Machine-learned estimates follow: all values approximate what the named method would give, and none is a calculation or measurement. Some random noise has been added.

What does surrogate r2SCAN give for the dopant segregation energy (positive if the dopant prefers the semiconductor interior to every interface site) of one S atom in an interstitial position at the plane of contact between Fe3Si and SiGe(110) (remark: an idealized interface)? about -3.44 eV.
We report the surrogate r2SCAN interfacial segregation energy for B at an interstitial site where Sn meets Si(111) (remark: an idealized interface) as -2.1 eV.
Surrogate r2SCAN predicts the interface segregation energy (referenced to the dopant inside the semiconductor, negative if the best interface site attracts it) for interstitial Cl at the Rh2Ge/Ge(111) interface (remark: an idealized interface) to be -2.65 eV.
Surrogate r2SCAN puts the best-site segregation energy (interface minus semiconductor interior) for a single Ga atom replacing Si where amorphous Sc0.9Hf0.1O1.55 meets Si(001) (remark: an idealized interface; a learned potential made the glass) at -0.25 eV.
In surrogate r2SCAN, the best-site segregation energy associated with the amorphous Si0.6Ca0.4O1.16N0.29/SiGe(001) interface with an extra Cl atom between lattice sites (remark: an idealized interface; a learned potential made the glass) is -1.8 eV.
For reference, the surrogate r2SCAN best-site segregation energy (interface minus semiconductor interior) for the Cl interstitial at the interface of Si(001) with an overlayer of Ni (remark: an idealized interface) is -3.0 eV.
For a system consisting of Sb occupying one Si site at the buried interface of BaGe6-covered Si(001) (remark: an idealized interface), the surrogate r2SCAN interface segregation energy is -1.66 eV.
If you need the segregation energy (final minus initial energy as the dopant leaves the semiconductor interior for the best interface site) for an interstitial F atom at the interface between W (bcc) and Si(001) (remark: an idealized interface), surrogate r2SCAN gives about -1.0 eV.
Surrogate r2SCAN segregation energy per dopant atom for the Al_Si substitutional defect at the plane of contact between TiAl2 (relaxed from COD 1528043) and Si(001) (remark: an idealized interface): -1.30 eV.
The best-site segregation energy that surrogate r2SCAN assigns to the Sn-on-Si substitution at the CoSi2/Si(111) interface (remark: an idealized interface) is about -0.5 eV.
For the solute segregation energy (energy with the dopant at its preferred interface site less that with it in the semiconductor) of a substitutional Zn atom at the interface of In on Ge(110) (remark: an idealized interface), surrogate r2SCAN yields -0.6 eV.
Turning to one Ni atom in an interstitial position where ScB2 meets Si(001) (remark: an idealized interface), the surrogate r2SCAN energy of segregation (dopant at the optimal interface site minus dopant in the semiconductor) amounts to -1.6 eV.
Evaluating the segregation energy (minimum dopant energy over interface sites minus its energy within the semiconductor) for an interstitial Ag atom at the junction of TiAl and Si(111) (remark: an idealized interface) with surrogate r2SCAN gives -1.7 eV.
The value we adopt for the surrogate r2SCAN segregation energy of one Cr atom in an interstitial position at the buried interface of Er3Si5-covered Si(110) (remark: an idealized interface) is about -2.1 eV.
